Surrogate-model predictions

The 1NN complex of Hf substituting for Be with one Fe atom in place of a host Be atom in bromellite (BeO) was studied in ML-estimated HSE06, where its fixed-charge binding energy for Fe_Be(0) + Hf_Be(+1) → Fe_Be–Hf_Be(+1) equals 1.17 eV.
Within ML-predicted HSE06, Ti on Zr's site next to interstitial Be in monoclinic ZrO2 is found to have a binding energy of the complex formed via Ti_Zr(-1) + Be_i(+2) → Ti_Zr–Be_i(+1) of 1.02 eV.
Within ML-estimated HSE06, B on the Hf site paired with Mn on the Hf site in polar orthorhombic HfO2 is found to have an association energy for B_Hf(-2) + Mn_Hf(-3) → B_Hf–Mn_Hf(-5) of -0.29 eV.
Interstitial H next to interstitial K in crystalline InGaZnO4, with Ga and Zn ordered in rows was studied in ML-estimated HSE06, where its equilibrium binding energy at the valence band's top equals -0.15 eV.
The nearest-neighbour configuration of Si at a site normally held by Al and Fe at a site normally held by Al in wurtzite AlN was studied in ML-HSE06, where its E_B (neutral) equals 2.9 eV.
Within ML-estimated HSE06, the Mg-on-Zn substitution next to a single Mg atom replacing Zn in zinc-blende ZnSe is found to have a binding energy with pair and constituents neutral of 0.06 eV.
Within estimated HSE06, the Zn-on-Ga substitution paired with La on the Ga sublattice at nearest-neighbour distance in zinc-blende GaAs is found to have a pair binding energy at total charge -1 of 0.06 eV.
Within surrogate HSE06, a Nb atom occupying a B site paired with Zr on the B site in hexagonal BN is found to have a binding energy associated with Nb_B(+1) + Zr_B(+1) → Nb_B–Zr_B(+2) of 0.06 eV.
Within surrogate HSE06, Be on Al's site next to Sn on Al's site in α-Al2O3 in R-3c is found to have a binding energy of the -2 complex of -0.11 eV.
The W_Ga substitutional defect with one Ge atom in place of a host Ga atom as its nearest neighbour in wurtzite GaN was studied in ML-HSE06, where its binding energy (positive if they attract) (Ge_Ga(+1) + W_Ga(+2) → Ge_Ga–W_Ga(+3)) equals -0.89 eV.
A nickel atom at an interstitial site beside a carbon atom occupying a germanium site in α-Ge was studied in ML-predicted HSE06, where its binding energy (positive if they attract) (Fermi level at mid-gap) equals 0.21 eV.
Within ML-predicted HSE06, Mg on Si's site next to Nb on Si's site in β-Si3N4 is found to have a binding energy (positive if they attract) (Mg_Si(-2) + Nb_Si(0) → Mg_Si–Nb_Si(-2)) of 0.27 eV.
Within ML-estimated HSE06, the In_Hf-La_Zr complex in Hf0.5Zr0.5O2 in hafnia's polar orthorhombic form, with Hf and Zr in alternate (001) planes is found to have an association energy for In_Hf(0) + La_Zr(0) → In_Hf–La_Zr(0) of 0.93 eV.
The Hf-on-La substitution immediately neighbouring Sn on the La sublattice in hexagonal La2O3 in P-3m1 was studied in surrogate HSE06, where its binding energy of the 0 complex equals 0.34 eV.
Within estimated HSE06, the 1NN complex of a single Sn atom replacing Si with Bi at a site normally held by Ge in zinc-blende SiGe (an ordered alloy) is found to have a binding energy for E_F pinned at the conduction band's bottom of -0.03 eV.
Within estimated HSE06, As on Mo's site next to Na on Mo's site in bulk 2H-MoS2 is found to have a binding energy (positive if they attract) (Fermi level at the conduction band's bottom) of -0.38 eV.
A V_Ga vacancy next to a Na atom at an interstitial site in β-Ga2O3 was studied in ML-estimated HSE06, where its stabilization energy of the pair in v_Ga(-1) + Na_i(+1) → v_Ga–Na_i(0) equals 1.63 eV.
Within ML-estimated HSE06, a nearest-neighbor pair of Ni at an In site and Ga at an In site in bixbyite In2O3 is found to have a binding energy (Fermi level at the conduction band's bottom) of 0 eV.
The Al_C substitutional defect next to Cl on the C sublattice in 3C-SiC in F-43m was studied in ML-HSE06, where its defect-pair binding energy for Al_C(-1) + Cl_C(+1) → Al_C–Cl_C(0) equals 0.79 eV.
Mg on Ti's site next to interstitial Be in anatase TiO2 was studied in ML-estimated HSE06, where its binding energy of the pair in charge state 0 equals 0.59 eV.
The nearest-neighbour pair of the K interstitial and an interstitial Li atom in diamond was studied in ML-estimated HSE06, where its reaction energy gain for K_i(+1) + Li_i(-1) → K_i–Li_i(0) equals 2.65 eV.
The Sc_Sn substitutional defect adjacent to Mg occupying one Sn site in rutile SnO2 in P42/mnm was studied in estimated HSE06, where its binding energy (positive if they attract) (Mg_Sn(-2) + Sc_Sn(-1) → Mg_Sn–Sc_Sn(-3)) equals -0.77 eV.
Within ML-predicted HSE06, F on P's site next to W on In's site in zinc-blende InP is found to have a neutral binding energy of 1.12 eV.
Zn on the Si sublattice paired with the As-on-Si substitution at nearest-neighbour distance in α-quartz SiO2 was studied in ML-estimated HSE06, where its fixed-charge binding energy (q = -3) equals -1.37 eV.